Approximate values from a learned model for known or invented materials:

When Hf3Fe7Co2 (Cm) is calculated with ML-DFT (r2SCAN), the estimated E_gap is 0.00 eV.

When Ba24CoMo7O48 (P-1) is calculated with ML-hybrid DFT (HSE06), the estimated E_gap is 1.57 eV.

We ran ML-hybrid DFT (HSE06) on Ti2V5Se9 (P2/m) and found that its estimated E_gap is 0.74 eV.

When LiYMgF6 (P312) is calculated with ML-hybrid DFT (HSE06), the high-frequency relative permittivity is 2.03.

We ran ML-DFT (r2SCAN) on ThAgSbO (P4/nmm) and found that its enthalpy of formation is -1.95 eV/atom.

When the (010) surface of C6H12NiMnO12 (C2/c) (from the bulk band edges) is calculated with ML-hybrid DFT (HSE06), the ionization energy is 6.25 eV.

We ran ML-DFT (r2SCAN) on the hafnium oxide/crystalline Hf3Au interface (remark: a learned potential made the glass; this method failed a lab check) and found that its effective work function is 3.54 eV.

When single-layer tin disulfide contacted by copper(100) is calculated with ML-r2SCAN+rVV10, the unrelaxed separation energy per unit area is 3.89 J m-2.